RbLiSnO2 in C2/m
functional: ML-r2SCAN+rVV10 shifted to the HSE06 gap
birefringence at long wavelengths: 0.14

SI in C2/m
functional: ML-r2SCAN shifted to the HSE06 gap+SOC
birefringence at long wavelengths: 1.0

Ca2FeY2HSi4BO16 in P-1
functional: ML-r2SCAN+U shifted to the HSE06 gap
birefringence at long wavelengths: 0.03

ClH13Se2Si12 in P-6m2, no. 187
functional: ML-r2SCAN+rVV10 shifted to the HSE06 gap
birefringence at long wavelengths: 0.15

F24Ho2O16S22 in P-1, no. 2
functional: ML-r2SCAN+rVV10 shifted to the HSE06 gap
birefringence at long wavelengths: 0.3

Ra2Sb4Si in I-42d, no. 122
functional: ML-r2SCAN shifted to the HSE06 gap
birefringence at long wavelengths: 0.26

BiCl6KPb in P-31c, no. 163
functional: ML-r2SCAN+rVV10 shifted to the HSE06 gap
birefringence at long wavelengths: 0.04

Br22Cs3Hg2Pb3Sb3 in P-1, no. 2
functional: ML-r2SCAN+rVV10 shifted to the HSE06 gap
birefringence at long wavelengths: 0.07